Machine-learning estimates for possibly hypothetical materials

Within ML-r²SCAN, BaW4N5 (P4/mmm, tetragonal) is found to have a modulus of elasticity in shear of 141 GPa.
Within ML-r²SCAN, ZnZr6N3 (P21/m, monoclinic) is found to have a modulus of elasticity in shear of 75 GPa.
Ca8RhPt2 (Cm) was studied in ML-r²SCAN, where its modulus of elasticity in shear equals 14.7 GPa.
Zr15CoGe8N8 (Cm) was studied in ML-r²SCAN, where its modulus of elasticity in shear equals 87 GPa.
Within ML-r²SCAN, Lu4ON3 (Pm-3m, cubic) is found to have a modulus of elasticity in shear of 151 GPa.
SrSn3Se4 (Cmmm, orthorhombic) was studied in ML-r²SCAN+rVV10, where its modulus of elasticity in shear equals 29.0 GPa.
SrCa4La3Ge16 (Immm) was studied in ML-r²SCAN, where its modulus of elasticity in shear equals 30.9 GPa.
Within ML-r²SCAN, La3Sb2Ag (P4/mmm, tetragonal) is found to have a modulus of elasticity in shear of 25.8 GPa.
Within ML-r²SCAN+U+rVV10, Ba4Ti3O10 (I4/mmm, tetragonal) is found to have a modulus of elasticity in shear of 77 GPa.
Within ML-r²SCAN, Mn2Cu8SiSn (C2/m, monoclinic) is found to have a modulus of elasticity in shear of 51 GPa.
Within ML-r²SCAN, N2AuGeSi2 (Pnna) is found to have a modulus of elasticity in shear of 63 GPa.
Within ML-r²SCAN, Ca3AlCoSnH6 (P-1) is found to have a modulus of elasticity in shear of 28.7 GPa.